Machine-learning estimates (not calculations)

Calculations on Lu3LiO6 (P-1) with ML-r2SCAN meta-GGA yield an electronic polarisability of 14.3 Å³ per formula unit.
With ML-r2SCAN meta-GGA, we obtain for Li2Ba3V2O7I4 (Imma) an electronic polarisability of 47.5 Å³ per formula unit.
With ML-r2SCAN meta-GGA, we obtain for Ca11Si4O19 (Cm) an electronic polarisability of 44.0 Å³ per formula unit.
Calculations on LiLuSe2 (R-3m) with ML-r2SCAN meta-GGA yield an electronic polarisability of 13.3 Å³ per formula unit.
Calculations on Zr3S4O2 (Fdd2) with ML-HSE06 hybrid DFT yield an electronic polarisability of 27.1 Å³ per formula unit.
Calculations on MgCdH2SO6 (P2_1) with ML-r2SCAN meta-GGA yield an electronic polarisability of 10.0 Å³ per formula unit.
With ML-r²SCAN+U and HSE06, we obtain for Ni2CoO2Cl2 (I4/mmm) an electronic polarisability of 11.8 Å³ per formula unit.
With ML-HSE06 hybrid DFT, we obtain for LaAgMnP2 (P3m1) an electronic polarisability of 19.9 Å³ per formula unit.